Output of a DFT surrogate for real and hypothetical materials (not simulated directly):

ML-HSE gives a F dopant on an O site in AlNbO4 (aluminum niobate) [C2/m] (remark: further charges may be stable) a donor level (+/0) below Ec of 1.06 eV.